Estimates for ideal, clean interfaces

## film of hexagonal VP (10-10) on tetragonal SrTiN2 (001)
estimated r2SCAN+rVV10 results
remark: this method failed a lab check: work of separation
work of separation: 0.68 J/m²

## film of hexagonal HfB2 (11-20) on hexagonal AuSn (10-10)
estimated r2SCAN+rVV10 results
work of separation: 2.49 J/m²

## Na (110) on a CoSi2 (111) substrate
estimated r2SCAN+rVV10 results
remark: this method has passed no lab check, and failed one on pairs that react
work of separation: 1.78 J/m²

## film of orthorhombic Y3Ge5 (001) on hexagonal WN (0001)
estimated r2SCAN+rVV10 results
work of separation: 3.76 J/m²

## film of hexagonal LaSeF (10-10) on tetragonal PbClF (001)
estimated r2SCAN+rVV10 results
work of separation: 0.53 J/m²

## film of hexagonal MoSe2 (0001) on cubic PbS (100)
estimated r2SCAN+rVV10 results
work of separation: 0.39 J/m²

## film of orthorhombic LaAsTe (001) on rhombohedral TlBiS2 (10-14)
estimated r2SCAN+rVV10 results
work of separation: 0.8 J/m²

## I4/mcm Ta5Si3(211) on Immm RbO(011)
estimated r2SCAN+rVV10 results
remark: this method failed a lab check: work of separation
work of separation: 0.91 J/m²

## film of cubic VN (100) on orthorhombic Te2SO7 (010)
estimated r2SCAN+rVV10 results
remark: this method failed a lab check: work of separation
work of separation: 0.44 J/m²

## film of ε-GaSe (0001) on hexagonal K3P (10-10)
estimated r2SCAN+rVV10 results
work of separation: 0.32 J/m²

## film of cubic YMg (100) on tetragonal LaCuOSe (100)
estimated r2SCAN+rVV10 results
remark: this method failed a lab check: work of separation
work of separation: 2.12 J/m²

## I4/mmm Pt2Si(112) on I4/mmm Sr2TiO4(110)
estimated r2SCAN+rVV10 results
remark: this method failed a lab check: work of separation
work of separation: 1.17 J/m²

## film of rhombohedral CsICl2 (01-12) on monoclinic Al2Ge2O7 (11-1)
estimated r2SCAN+rVV10 results
work of separation: 0.39 J/m²

## film of cubic Laves phase MgCu2 (111) on hexagonal La (0001)
estimated r2SCAN+rVV10 results
work of separation: 2.58 J/m²

## Pm-3m ScPd3(111) on I4/mmm Pt2Si(112)
estimated r2SCAN+rVV10 results
work of separation: 3.31 J/m²

## film of B2 NdCd (111) on CuAu-I-type MnPt (101)
estimated r2SCAN+rVV10 results
work of separation: 2.9 J/m²

## film of cubic ZrN (100) on orthorhombic BiTi8O7 (010)
estimated r2SCAN+rVV10 results
work of separation: 1.53 J/m²

## film of monoclinic TaSb2 (10-1) on tetragonal Ti2N (111)
estimated r2SCAN+rVV10 results
work of separation: 2.7 J/m²

## film of cubic AlAs (100) on cubic Rb3AuO (100)
estimated r2SCAN+rVV10 results
work of separation: 1.2 J/m²

## film of hexagonal LaZn5 (10-10) on GaSe (0001) [P63/mmc]
estimated r2SCAN+rVV10 results
remark: this method failed a lab check: work of separation
work of separation: 0.67 J/m²

## I41md NbAs(103) on Fm-3m Ir(111)
estimated r2SCAN+rVV10 results
work of separation: 3.54 J/m²

## film of B2 NdZn (111) on α-Ga (100)
estimated r2SCAN+rVV10 results
work of separation: 2.23 J/m²

## film of A15 Cr3Si (100) on orthorhombic Nb2C (100)
estimated r2SCAN+rVV10 results
work of separation: 4.77 J/m²

## film of hexagonal La10Si8O3 (10-10) on cubic Rb2S (111)
estimated r2SCAN+rVV10 results
remark: this method failed a lab check: work of separation
work of separation: 0.53 J/m²